ML-r2SCAN predicts that the gold–vanadium anti-site defect pair in AuVO₃ (Pbcm) (charge: 0) has a site-exchange energy for two neighboring atoms of 3.36 eV.
ML-r2SCAN+U gives LiNiPtO₄ (Imma) a G-modulus of 52 GPa.